## VAgBi2 in P4/nmm, neutral Bi-site vacancy (v(Bi)), bismuth chemical potential at its upper limit
ML-r2SCAN+rVV10 results
E_f: 1.0 eV

## glassy Ga0.52Ge0.48O1.74
ML-r2SCAN+rVV10 results
remark: a learned potential made the glass
Young's modulus of elasticity: 81 GPa

## ZrSn in P213
ML-PBEsol+SOC results
electrical resistivity at 300 K: 44 μΩ·cm

## Mg3Ir2O9 in R-3c, Li-on-Mg substitution (Li(Mg))
ML-r2SCAN with HSE06 band edges results
remark: further charges may be stable
(0/−) defect level above the top of the valence band: 0.6 eV

## Cd(0001)/ScN(001)
ML-r2SCAN+rVV10 with HSE06 band edges results
n-type Schottky barrier: -0.2 eV

## La6Zr2Al in P63mc
ML-DFT (r2SCAN) results
ω_p: 2.1 eV

## Ta3WMoGe4 in P213
ML-DFT (r2SCAN) results
predicted bandgap energy: 0.0 eV

## NbGe6 in P3, Nb vacancy hopping, path: the easiest
ML-r2SCAN on a learned potential's paths results
migration energy barrier: 2.5 eV

## glassy Si0.15Te0.23Se0.62
ML-r2SCAN+rVV10 results
remark: a learned potential made the glass
energy of formation ΔE_f: -0.1 eV atom⁻¹

## Au (gold) in Fm-3m, dilute solid solution of niobium
ML-DFT (r2SCAN) results
solution energy relative to the elemental solute: 0.1 eV

## RbSmSiS4 in P212121
ML-hybrid DFT (HSE06) results
high-frequency relative permittivity: 4.2

## glassy In0.52Sn0.45Si0.03O1.74
ML-DFT (r2SCAN) results
remark: a learned potential made the glass
DC dielectric constant: 15

## Cu3MnSe2S2 in C2
ML-DFT (r2SCAN) results
compression modulus: 69 GPa

## Ga2Nb5N4 in Pma2
ML-DFT (r2SCAN) results
predicted bandgap energy: 0.0 eV

## Cs3ZnCl5 in I4/mcm
ML-hybrid DFT (HSE06) results
predicted bandgap energy: 5.9 eV

## Pm-3m BaNbO3(111) on P2/c YTaO4(001)
ML-r2SCAN+rVV10 with HSE06 band edges results
remark: this method failed a lab check
n-type Schottky barrier: 1.0 eV

## NaCrP2S6 in Fdd2, S-site vacancy (V(S))
ML-hybrid DFT (HSE06) results
remark: further charges may be stable
(0/−) defect level above the top of the valence band: 2.6 eV

## Ag(001)/CoSi(001)
ML-r2SCAN+rVV10 results
remark: this method failed a lab check
interfacial cleavage energy: 2.2 J/m²

## BaAgGa3 in Pmmm
ML-DFT (r2SCAN) results
predicted bandgap energy: 0.0 eV

## Ni4N3O10 in I4/mmm, (001) surface
ML-RPBE results
DFT (RPBE) adsorption energy for H*: -0.3 eV

## Ta2Zn9Si2Ge6O30 in P-3m1
ML-DFT (r2SCAN) results
m_e*: 0.4 mₑ

## AgSnGe2Se4 in Fmm2, (010) surface
an ML model of the study of adsorption in HSE06 (starting from r2SCAN's structures) results
energy of adsorption of H2O from the Heyd–Scuseria–Ernzerhof (HSE06) functional: -0.3 eV

## Rb2Ga2P2S9 in Pmn21
ML-r2SCAN+rVV10 results
effective mass of a hole (m*_h): 2.9 mₑ

## Th2CuSb3 in P-4m2, (114) surface
an ML model of the study of adsorption in HSE06 (starting from r2SCAN's structures) results
E_ad of F using HSE06: -2.3 eV